Estimated by a model fitted to DFT

P63/mmc Ru(10-11) on Pnma PbBr2(001) / ML-predicted r2SCAN+rVV10 (remark: this method failed a lab check: work of separation) / work of separation W_sep 1.09 J m-2
I4/mmm TiAl3(001) on I4/mcm W2B(101) / ML-predicted r2SCAN+rVV10 / work of separation W_sep 4.75 J m-2
Rh(110) with a SrGa₄(101) overlayer / ML-predicted r2SCAN+rVV10 / work of separation W_sep 3.83 J m-2
MnPt(101) with an Ir₂P(100) overlayer / ML-predicted r2SCAN+rVV10 / work of separation W_sep 4.67 J m-2
K₂Te(110) with a Zr(0001) overlayer / ML-predicted r2SCAN+rVV10 (remark: this method failed a lab check: work of separation) / work of separation W_sep 0.92 J m-2
CoSi(110) with a Pt₂Ge₃(100) overlayer / ML-predicted r2SCAN+rVV10 / work of separation W_sep 3.19 J m-2
HfRu(100) with a LaBi(100) overlayer / ML-predicted r2SCAN+rVV10 / work of separation W_sep 3.19 J m-2
ThP(100) with an YRh₂(110) overlayer / ML-predicted r2SCAN+rVV10 / work of separation W_sep 2.83 J m-2
Ti₂O(0001) with a Ni₃C(11-23) overlayer / ML-predicted r2SCAN+rVV10 / work of separation W_sep 6.07 J m-2
AgGaS₂(110) with a BaCu₄S₃(010) overlayer / ML-predicted r2SCAN+rVV10 / work of separation W_sep 0.52 J m-2
LiZnN(110) with an AlN(11-20) overlayer / ML-predicted r2SCAN+rVV10 / work of separation W_sep 1.42 J m-2
MgAg(100) with a TiSi(001) overlayer / ML-predicted r2SCAN+rVV10 / work of separation W_sep 2.14 J m-2
Sm₂O₂S(0001) with an AgInS₂(101) overlayer / ML-predicted r2SCAN+rVV10 / work of separation W_sep 0.63 J m-2
SrZnF₄(001) with a Gd₃BiO₃(100) overlayer / ML-predicted r2SCAN+rVV10 / work of separation W_sep 1.2 J m-2
R-3m Pt3Te4(0001) on Pm-3m TmTl(110) / ML-predicted r2SCAN+rVV10 / work of separation W_sep 1.54 J m-2
NbIr₃(110) with a Mo₂N(001) overlayer / ML-predicted r2SCAN+rVV10 / work of separation W_sep 4.21 J m-2